Surrogate-model predictions

crystal  theory  work of separation [J/m²]
P42/mnm RuO2(100) on I4/mmm VNi3(101)  ML-r²SCAN+rVV10  5.19
tetragonal FePd(101) on top of cubic SrPd₂(111)  ML-r²SCAN+rVV10  2.31